1. Si₁₋ₓGeₓ (x = 0.15625)/Ge heterostructure grown on GaAs(001): ML-HSE06+SOC (remark: this method failed a lab check) conduction band step from Si₀.₈₄₃₇₅Ge₀.₁₅₆₂₅ to Ge 0.59 eV
2. AlAs₁₋ₓPₓ (x = 0.8125)/Al₀.₃₇₅Ga₀.₆₂₅As₀.₆₂₅P₀.₃₇₅ heterostructure grown on InP(001): ML-HSE06+SOC (remark: this method failed a lab check) conduction band step from AlAs₀.₁₈₇₅P₀.₈₁₂₅ to Al₀.₃₇₅Ga₀.₆₂₅As₀.₆₂₅P₀.₃₇₅ 0.32 eV
3. Si₀.₆₂₅Ge₀.₃₄₃₇₅Sn₀.₀₃₁₂₅/Si₀.₄₆₈₇₅Ge₀.₄₀₆₂₅Sn₀.₁₂₅ heterostructure grown on Ge(110): ML-HSE06+SOC (remark: this method failed a lab check) conduction band step from Si₀.₆₂₅Ge₀.₃₄₃₇₅Sn₀.₀₃₁₂₅ to Si₀.₄₆₈₇₅Ge₀.₄₀₆₂₅Sn₀.₁₂₅ 0.07 eV
4. AlP/Zn0.875Mg0.125S on InP(001): ML-HSE06+SOC (remark: this method failed a lab check) conduction band step from AlP to Zn₀.₈₇₅Mg₀.₁₂₅S 0.29 eV
5. Al₀.₀₆₂₅Ga₀.₉₃₇₅As₀.₃₇₅P₀.₆₂₅/HgₓZn₁₋ₓSe (x = 0.0625) heterostructure grown on GaAs(001): ML-HSE06+SOC (remark: this method failed a lab check) conduction band step from Al₀.₀₆₂₅Ga₀.₉₃₇₅As₀.₃₇₅P₀.₆₂₅ to Hg₀.₀₆₂₅Zn₀.₉₃₇₅Se -0.28 eV
6. Hg0.0625Mg0.9375S0.625Te0.375/In0.3125Al0.1875Ga0.5As0.5Sb0.5 on InP(001): ML-HSE06+SOC (remark: this method failed a lab check) conduction band step from Hg₀.₀₆₂₅Mg₀.₉₃₇₅S₀.₆₂₅Te₀.₃₇₅ to In₀.₃₁₂₅Al₀.₁₈₇₅Ga₀.₅As₀.₅Sb₀.₅ -0.35 eV
7. InₓGa₁₋ₓAs (x = 0.375)/MgS₁₋ₓSeₓ (x = 0.1875) heterostructure grown on GaAs(110): ML-HSE06+SOC (remark: this method failed a lab check) conduction band step from In₀.₃₇₅Ga₀.₆₂₅As to MgS₀.₈₁₂₅Se₀.₁₈₇₅ 0.80 eV
8. GaAs₁₋ₓSbₓ (x = 0.375)/AlAs₁₋ₓSbₓ (x = 0.875) heterostructure grown on GaSb(001): ML-HSE06+SOC (remark: this method failed a lab check) conduction band step from GaAs₀.₆₂₅Sb₀.₃₇₅ to AlAs₀.₁₂₅Sb₀.₈₇₅ 0.97 eV
9. ZnₓCd₁₋ₓSe (x = 0.5)/In₀.₃₇₅Ga₀.₆₂₅As₀.₃₇₅P₀.₆₂₅ heterostructure grown on Zn₀.₂₅Cd₀.₃₁₂₅Mg₀.₄₃₇₅S₀.₇₅Se₀.₂₅(001): ML-HSE06+SOC (remark: this method failed a lab check) conduction band step from Zn₀.₅Cd₀.₅Se to In₀.₃₇₅Ga₀.₆₂₅As₀.₃₇₅P₀.₆₂₅ 0.26 eV
10. InₓGa₁₋ₓAs (x = 0.25)/In₀.₁₂₅Al₀.₃₁₂₅Ga₀.₅₆₂₅As heterostructure grown on GaAs(110): ML-HSE06+SOC (remark: this method failed a lab check) conduction band step from In₀.₂₅Ga₀.₇₅As to In₀.₁₂₅Al₀.₃₁₂₅Ga₀.₅₆₂₅As 0.38 eV
11. InAs₁₋ₓPₓ (x = 0.625)/Hg₀.₂₅Zn₀.₁₈₇₅Mg₀.₅₆₂₅S heterostructure grown on In₀.₆₂₅Al₀.₃₇₅P(001): ML-HSE06+SOC (remark: this method failed a lab check) conduction band step from InAs₀.₃₇₅P₀.₆₂₅ to Hg₀.₂₅Zn₀.₁₈₇₅Mg₀.₅₆₂₅S 0.26 eV
12. InₓGa₁₋ₓSb (x = 0.5)/In₀.₅₆₂₅Ga₀.₄₃₇₅As₀.₈₇₅Sb₀.₁₂₅ heterostructure grown on InAs(001): ML-HSE06+SOC (remark: this method failed a lab check) conduction band step from In₀.₅Ga₀.₅Sb to In₀.₅₆₂₅Ga₀.₄₃₇₅As₀.₈₇₅Sb₀.₁₂₅ -0.72 eV
13. In₀.₁₈₇₅Al₀.₃₁₂₅Ga₀.₅As/AlAs₁₋ₓPₓ (x = 0.4375) heterostructure grown on GaAs(001): ML-HSE06+SOC (remark: this method failed a lab check) conduction band step from In₀.₁₈₇₅Al₀.₃₁₂₅Ga₀.₅As to AlAs₀.₅₆₂₅P₀.₄₃₇₅ -0.25 eV
14. Si₁₋ₓGeₓ (x = 0.6875)/AlAs heterostructure grown on Ge(001): ML-HSE06+SOC (remark: this method failed a lab check) conduction band step from Si₀.₃₁₂₅Ge₀.₆₈₇₅ to AlAs 0.06 eV
15. MgS₁₋ₓSeₓ (x = 0.6875)/AlAs heterostructure grown on In₀.₉₃₇₅Ga₀.₀₆₂₅P(001): ML-HSE06+SOC (remark: this method failed a lab check) conduction band step from MgS₀.₃₁₂₅Se₀.₆₈₇₅ to AlAs -0.22 eV
16. ZnₓMg₁₋ₓSe (x = 0.9375)/CdₓMg₁₋ₓS (x = 0.1875) heterostructure grown on GaAs(110): ML-HSE06+SOC (remark: this method failed a lab check) conduction band step from Zn₀.₉₃₇₅Mg₀.₀₆₂₅Se to Cd₀.₁₈₇₅Mg₀.₈₁₂₅S 0.24 eV
17. GaAs₁₋ₓPₓ (x = 0.25)/AlₓGa₁₋ₓAs (x = 0.375) heterostructure grown on Hg₀.₁₈₇₅Zn₀.₈₁₂₅S(001): ML-HSE06+SOC (remark: this method failed a lab check) conduction band step from GaAs₀.₇₅P₀.₂₅ to Al₀.₃₇₅Ga₀.₆₂₅As -0.04 eV
18. InSb/Zn₀.₃₁₂₅Cd₀.₆₈₇₅Se₀.₁₂₅Te₀.₈₇₅ heterostructure grown on CdTe(001): ML-HSE06+SOC (remark: this method failed a lab check) conduction band step from InSb to Zn₀.₃₁₂₅Cd₀.₆₈₇₅Se₀.₁₂₅Te₀.₈₇₅ 0.38 eV
19. InₓAl₁₋ₓP (x = 0.8125)/GaAs heterostructure grown on GaSb(001): ML-HSE06+SOC (remark: this method failed a lab check) conduction band step from In₀.₈₁₂₅Al₀.₁₈₇₅P to GaAs -0.45 eV
20. ZnSe₁₋ₓTeₓ (x = 0.3125)/AlAs₁₋ₓSbₓ (x = 0.125) heterostructure grown on InP(001): ML-HSE06+SOC (remark: this method failed a lab check) conduction band step from ZnSe₀.₆₈₇₅Te₀.₃₁₂₅ to AlAs₀.₈₇₅Sb₀.₁₂₅ 0.07 eV
21. InₓGa₁₋ₓAs (x = 0.5)/In₀.₁₈₇₅Al₀.₇₅Ga₀.₀₆₂₅As₀.₉₃₇₅Sb₀.₀₆₂₅ heterostructure grown on InP(110): ML-HSE06+SOC (remark: this method failed a lab check) conduction band step from In₀.₅Ga₀.₅As to In₀.₁₈₇₅Al₀.₇₅Ga₀.₀₆₂₅As₀.₉₃₇₅Sb₀.₀₆₂₅ 0.76 eV
22. AlAs₁₋ₓPₓ (x = 0.8125)/AlAs₁₋ₓSbₓ (x = 0.75) heterostructure grown on In₀.₇₅Al₀.₂₅As(001): ML-HSE06+SOC (remark: this method failed a lab check) conduction band step from AlAs₀.₁₈₇₅P₀.₈₁₂₅ to AlAs₀.₂₅Sb₀.₇₅ 0.75 eV
23. InₓGa₁₋ₓSb (x = 0.1875)/AlAs₁₋ₓSbₓ (x = 0.5) heterostructure grown on GaSb(110): ML-HSE06+SOC (remark: this method failed a lab check) conduction band step from In₀.₁₈₇₅Ga₀.₈₁₂₅Sb to AlAs₀.₅Sb₀.₅ 0.24 eV
24. In0.75Al0.25As0.375P0.625/In0.9375Al0.0625P on In0.9375Al0.0625P(110): ML-HSE06+SOC (remark: this method failed a lab check) conduction band step from In₀.₇₅Al₀.₂₅As₀.₃₇₅P₀.₆₂₅ to In₀.₉₃₇₅Al₀.₀₆₂₅P -0.08 eV